a-Si₆₂N₂₂H₁₆ (at.%, ρ = 2.283 g/cm³) was studied in ML-r²SCAN (remark: a learned potential made the glass), where its dielectric constant κ (static) equals 12.1.